Estimates from a network trained on simulations for materials that may not exist

## CuAu(101)/CaO(001) interface
ML-r²SCAN+rVV10 results
remark: this method failed a lab check
work of separation: 0.86 J/m2